Estimated by a model fitted to DFT

| Formula | Symmetry | System | Method | Association energy for (Nb_Hf-H_i)^+ formed from Nb_Hf^0 + H_i^+ (isolated defects minus complex) [eV] |
|---|---|---|---|---|
| HfO2 | Pca21 | Nb on Hf's site next to interstitial H | ML-HSE | 0.11 |